Estimates, from a fitted model

# ML-estimated characteristic Debye temperature [K]; ML-estimated bulk modulus K [GPa]; ML-estimated mean atomic volume [Å³ per atom]; ML-estimated temperature of fusion [kelvins]
AlOH10Si2 = 316 9.5 12.02 317
LaRu4Ge12 = 362 131 17.29 1452
cubic Pb0.4Sn0.6Se0.6Te0.4 (Fm-3m, cubic) = 188 46.6 29.7 1097
Pr4InGe4Pd2 = 261 83 22.6 1615
Tb3CoB7 = 614 165 11.55 2303
SbAlIr2 = 244 196 16.16 1824
P7Nb3 = 568 167 15.64 1774
SnSO = 314 60 17.79 1283
BaSi4S4 = 298 33.4 23.4 1298
Sr2MnCo2P2O2 = 341 84 15.67 1534
BaRu2P2 = 322 86 19.69 1814
Bi2IrRh = 199 131 20.6 1360
In4Ni (Ccce) = 205 64 22.1 636
Zn2Os2O7 = 476 194 10.94 1511
Tb3Pd2Si3 = 335 105 19.49 1902
AsPdSn3 = 205 82 22.6 752
DyGd2P3 = 334 89 23.1 2391
NaAs = 242 26.3 24.3 859
TbFe2In2 = 251 77 19.37 1371
Pd0.92Sb0.08 = 247 178 15.14 1547
NiCaSn = 280 68 21.3 1285
FeC2 = 750 225 8.37 1649
hexagonal NbWS (P-62m, hexagonal) = 290 188 16.33 2122
Ti2AlC0.91N0.09 = 714 145 13.73 2256